These calculated values have been blurred a little, so none is exact.

Estimated migration barrier within the (0 0 1) plane for migration of the Bi_Si–V_Si pair in SiC (P63mc, No. 186, 4H, charge state +1, unpaired electrons: 2) (approximate HSE): about 6.82 eV.
In this work, the vacancy formation energy (E_vf) for migration of the Nb_Cu–V_Cu pair in Cu (Fm-3m, No. 225, fcc) at the approximate r²SCAN level is 1.22 eV.
For the metastable E_c − ε(−/0) of the (H_i–Ge_La) defect complex in hexagonal La2O3 (P-3m1, No. 164) (remark: the host may rearrange around Ge_La–H_i(0)), approximate HSE yields 0.35 eV.
With exchange and correlation described by approximate HSE, the metastable E_c − ε(−/0) for the (H_i–N_O) defect complex in hexagonal La2O3 is 0.36 eV.
For R-3m CuRhO2(01-12) on Cc Cu2SiS3(010), the conduction band offset ΔE_c (positive if lower in Cu2SiS3) expected from approximate r²SCAN+rVV10 with HSE06 band edges is about 0.1 eV.
For C on O's site next to N on O's site in monoclinic HfO2 (P21/c) (remark: a level of C_O–N_O may be missing), approximate r²SCAN gives the association energy (> 0 is attractive) for (C_O-N_O)^{•••} from C_O^{••••} + N_O′ as about 2.9 eV.
The approximate HSE result for the E_c − ε(4−/3−) of Si on Hf's site next to Ti on Hf's site in monoclinic HfO2 (P21/c) (remark: some electrons of Si_Hf–Ti_Hf(-3) may be the host's own; Si_Hf–Ti_Hf(-4) may not be converged) is about 0.21 eV.
The valence band offset ΔE_v (positive if lower in Al0.25Ga0.75N) that approximate HSE06 + spin-orbit coupling assigns to an InGaN (In fraction 0.0625)/AlGaN (Al fraction 0.25) heterostructure, pseudomorphic on GaN(0001) (remark: this method failed a lab check: barrier for holes) is about 0.15 eV.
Here the barrier to migration in the [1 0 0] direction for Be hopping between interstitial positions in ordered Hf0.5Zr0.5O2 (Pc, No. 7, ordered ferroelectric, charge state +2) is given by approximate r²SCAN as about 1.1 eV.
Density functional theory with approximate r²SCAN+rVV10 with HSE06 band edges puts the conduction band offset ΔE_c (positive if lower in WSe2) for a film of rock-salt CdO (100) on hexagonal WSe2 (0001) at about -1.3 eV.
Note on a K/ZnSe (001) Schottky contact (remark: this method failed a lab check: a barrier's change between two contacts on one III–V crystal; this method failed a lab check: a barrier's change between two nitrides or other such compounds on Si or Ge): hole injection barrier with approximate r²SCAN with HSE06 band edges is 1.64 eV.
When Ti hopping between interstitial positions in HfO2 (Pca21, No. 29, polar orthorhombic, charge state +2, unpaired electrons: 2) (remark: r2SCAN's barrier changed by +0.40 eV from the smaller supercell to the larger, so it may not be converged in the cell's size; If the spin changes on the way, to 0 unpaired electrons, the barrier in r2SCAN could be as low as 2.57 eV) is treated with approximate HSE, the barrier to migration in the [0 0 1] direction is about 1.80 eV.
Next is Y on Zr's site next to interstitial H in monoclinic ZrO2 (P21/c), where approximate HSE puts the association energy (> 0 is attractive) for neutral defects at about 4.4 eV.
If you need the ε(0/+) − E_v for the (Si_Ge–N_O) defect complex in α-quartz GeO2, approximate r²SCAN gives about 0.68 eV.
Entry for In0.25Ga0.75N on GaN(0001) with Cu incorporated interstitially at the interface (incorporated dose: 2.85x10^14 at/cm2): approximate HSE interfacial segregation energy relative to bulk GaN = -0.43 eV.
